Estimates, from a fitted model

For each compound: ML-estimated total thermal conductivity [W/(m K)]; ML-estimated formation enthalpy [eV/atom]; ML-estimated Debye θ [K]; ML-estimated polycrystalline Young's modulus [GPa]
Cr0.67Se1.97La0.03 is 1.80 -0.52 229 57
Cu3NbS3.18Se0.82 is 2.95 -0.69 284 66
Dy3S4 is 2.94 -2.3 280 104
Ca4Y3ScO10 is 1.91 -3.6 530 173
Li2Al15Ag3Sb2Te28 is 0.95 -0.54 183 35.8
Pr0.25In0.75P3O9 is 2.55 -2.5 437 79
TmNiGa is 15.0 -0.66 278 111
Al0.71B0.29N is 19.6 -1.5 1011 357
Fe2MoO6 is 6.2 -1.8 517 180
MnPO3 is 3.74 -2.4 469 103
CrGe6 is 9.1 0.02 364 147
C222_1 Li2ZnSi2O6 is 3.95 -2.8 580 121
F-43m Hf0.336Ta0.784Ir0.98Sb0.9 is 4.13 -0.63 243 176
GdTeBr is 1.28 -1.8 163 38.6
Ni6SiO8 is 7.5 -1.6 618 229
Ca4Ba5In8O21 is 2.22 -2.5 343 122
I6K2O18Si is 0.94 -0.8 240 42.6
Zn3SnO is 18.4 -0.46 203 46.4
Yb2Pr2Er2Se6O21 is 2.05 -2.4 340 99
CoSn2O5 is 7.7 -1.8 471 192
Pm-3n YPd3Se4 is 4.77 -0.9 222 67
CdSn0.92Ge0.08As2 is 4.83 -0.14 229 64
Ca2La2Bi2O is 1.09 -1.7 205 73
BeSiAs2 is 63 -0.29 457 142
CuCr1.23Sn0.77S4 is 1.34 -0.70 309 91
Al5O12Tm3 is 8.9 -3.7 636 278
Ba4H6AgI3 is 1.00 -1.1 184 37.8
MgGeAs2 is 8.4 -0.34 296 71
Ca7In4Zn2Sb2P8 is 1.56 -0.9 297 80
Sc0.07Yb1.93Si2O7 is 4.61 -3.5 486 188
Sr4GdB3O10 is 1.53 -3.3 408 100
CeFe4N12 is 12.7 -0.04 536 164